# Estimates from a network trained on simulations for materials that may not exist

1. monoclinic CsGeKMgO4 in P21: ML-HSE06 hybrid DFT estimated energy band gap 5.32 eV
2. triclinic Ir7O48Sr24Y in P-1: ML-HSE06 hybrid DFT estimated energy band gap 0.46 eV
3. monoclinic Al4As15Ga8In3 in P2/c: ML-HSE06 hybrid DFT estimated energy band gap 1.23 eV
4. TmCuO2 in P63/mmc: ML-DD-RSH-CAM (remark: 4f levels left out) estimated energy band gap 4.94 eV